Surrogate-model predictions for possibly hypothetical materials (not calculations)

Si–YO1.29N0.14 interface by ML-r²SCAN with hybrid band edges (remark: a learned potential made the glass; this method failed a lab check) → conduction-band offset ΔE_c (insulator relative to the semiconductor) 1.41 eV
Ca9Be12FeC3N11 (P21, monoclinic) by ML-DFT-r2SCAN → conduction-band effective mass 3.7 m₀
SnMo2O5 (Pmmm) by ML-r²SCAN+rVV10 → E_f -1.79 eV per atom
In0.0625Ga0.9375As/In0.5625Al0.4375As heterostructure (substrate: GaAs0.5P0.5(001)) by ML-HSE06 + spin-orbit coupling (remark: this method failed a lab check) → barrier height for holes going from the first layer to the second layer 0.08 eV
Na2Si2C12O12·2H2O (P21/c, monoclinic) by ML-DFT-r2SCAN → incompressibility 30.2 GPa
WCo2In4 (P4/mmm, tetragonal), (112) surface plane by ML-DFT-r2SCAN → surface energy σ 1.13 J m⁻²
K8Ca5Ge9Br36 (P-1, triclinic) by ML-r²SCAN+rVV10 → modulus of rigidity (G) 8.2 GPa
Pd (Fm-3m), dilute Au solute by ML-DFT-r2SCAN → enthalpy of solution from the pure element -0.13 eV
Zn0.1875Mg0.8125Se/In0.625Ga0.375P heterostructure (substrate: In0.375Al0.625As(001)) by ML-HSE06 + spin-orbit coupling (remark: this method failed a lab check) → barrier height for holes going from the first layer to the second layer -1.24 eV
SiC(100) [F-43m]/monoclinic Ba3P14(10-1) interface by ML-r²SCAN+rVV10 (remark: this method failed a lab check) → work of separation 2.45 J m⁻²
ordered K0.5Na3.5BiAsAu2 (Amm2, orthorhombic) by ML-DFT-r2SCAN → incompressibility 26.5 GPa
Ge20Sb25Se55 glass (at.%) by ML-r²SCAN+rVV10 (remark: a learned potential made the glass) → mass density (ρ) 4.95 g/cm³
BaTiN2 (P4/nmm) by ML-DFT-r2SCAN → effective mass of holes 0.79 m₀
BaCaPt10 (Pmmm) by ML-r²SCAN, quasi-harmonic to first order → mean linear thermal expansion coefficient at 300 K from r2SCAN 9.5 10⁻⁶/K
monoclinic SrNb2O6(010)/cubic SiGe(110) by ML-r²SCAN+rVV10 with HSE06 band edges → barrier height for holes going from the film to the substrate -4.04 eV
InAs/In0.625Al0.375As0.4375Sb0.5625 heterostructure (substrate: In0.25Al0.75As0.25Sb0.75(001)) by ML-HSE06 + spin-orbit coupling (remark: this method failed a lab check) → barrier height for holes going from the first layer to the second layer -0.26 eV